Estimated by a model fitted to DFT

Formula; Symmetry; System; Functional; Remark; Result
4H-SiC; P63mc; Pt on C's site next to interstitial C; ML-HSE06; shallow levels aren't counted; (+1/0) level measured from the valence band maximum 1.34 eV
hexagonal GaN; -; one F atom in an interstitial position and interstitial Li side by side; estimated HSE06; shallow levels aren't counted; +2/0 charge-state transition energy above the VBM 0.28 eV
beta-Si3N4; P63/m; Sc atom occupying a Si site paired with Sn on the Si site; ML-estimated HSE06; shallow levels aren't counted; E(+1/0) − E_VBM 0.12 eV
orthorhombic Si2N2O; -; substitutional P on the O site with Y at a site normally held by Si as its nearest neighbour; ML-HSE06; shallow levels aren't counted; thermodynamic +4/+3 level above the valence band 0.46 eV
monoclinic ZrO2; -; Ba_Zr substitutional defect adjacent to W on the Zr sublattice; ML-HSE06; shallow levels aren't counted; -1/-2 level relative to the VBM 3.99 eV
zinc-blende InP; -; Ga_P-V_In complex; ML-estimated HSE06; shallow levels aren't counted; +2/+1 level, VBM-referenced 0.28 eV
wurtzite BeO; P63mc; As on O's site next to S on O's site; estimated HSE06; shallow levels aren't counted; 0/-1 level, VBM-referenced 4.02 eV
monoclinic HfO2; -; substitutional zirconium on the hafnium sublattice paired with an extra, interstitial cobalt atom; ML-estimated HSE06; shallow levels aren't counted; transition level for 0/-1 relative to the VBM 5.01 eV
β-Ga2O3; -; B_Ga-Li_Ga pair; ML-predicted HSE06; shallow levels aren't counted; location of ε(-1/-2) above the valence band edge 1.86 eV
Si (silicon); -; complex formed by interstitial vanadium and a substitutional Bi dopant; estimated HSE06; shallow levels aren't counted; transition level ε(0/+) measured from the VBM 0.81 eV
cubic Sc2O3; Ia-3; P_O-Si_Sc complex; estimated HSE06; shallow levels aren't counted; transition level for +8/+6 relative to the VBM 0.76 eV
hexagonal La2O3; P-3m1; Ga_La-Si_La pair; ML-predicted HSE06; shallow levels aren't counted; +2/+1 thermodynamic level (from VBM) 0.48 eV
rock-salt MgO; -; complex of a Fe atom occupying a Mg site and Na in place of one Mg atom; surrogate HSE06; shallow levels aren't counted; thermodynamic charge transition level (+1/0) from the valence band 0.99 eV
bixbyite In2O3; -; Re on In's site next to Si on In's site; ML-HSE06; shallow levels aren't counted; thermodynamic charge transition level (+4/+3) from the valence band 1.76 eV
zinc-blende ZnSe; F-43m; P on Se's site next to a vacancy of Se; surrogate HSE06; shallow levels aren't counted; ε(+1/-1) referenced to the valence band edge 1.69 eV
zinc-blende SiGe; F-43m; Se_Si-Sr_Ge pair, an ordered alloy; surrogate HSE06; shallow levels aren't counted; ε(+2/+1) above the valence band maximum 0.13 eV
diamond-cubic Ge; -; complex of a missing Ge atom and a Cl_i interstitial; surrogate HSE06; shallow levels aren't counted; 0/-1 charge-state transition energy above the VBM 0.2 eV
cubic Y2O3; -; complex of an extra, interstitial nitrogen atom and an extra, interstitial nitrogen atom; surrogate HSE06; shallow levels aren't counted; +3/+2 charge-state transition energy above the VBM 0.73 eV
zinc-blende ZnS; -; complex of the S monovacancy and interstitial Fe at nearest-neighbour separation; ML-predicted HSE06; shallow levels aren't counted; ε(0/-1) above the valence band maximum 2.72 eV
theta-Al2O3; -; Hf on Al's site next to Mo on Al's site; ML-HSE06; shallow levels aren't counted; ε(-1/-2) referenced to the valence band edge 6.18 eV
rutile SnO2; P42/mnm; Fe interstitial beside F substituting for O; ML-estimated HSE06; shallow levels aren't counted; +3/+2 ionization level above the VBM 1.48 eV
w-AlN; -; Ge on Al's site next to Lu on Al's site; ML-HSE06; shallow levels aren't counted; transition level above valence band (+1/-1) 4.57 eV
2H-WSe2; -; V_W-Cu_i complex; estimated HSE06; shallow levels aren't counted; 0/-1 charge-state transition energy above the VBM 0.48 eV
zinc-blende GaAs; -; one Cu atom in place of a host Ga atom adjacent to one C atom in place of a host Ga atom; ML-HSE06; shallow levels aren't counted; ε(0/-1) − E_V 0.29 eV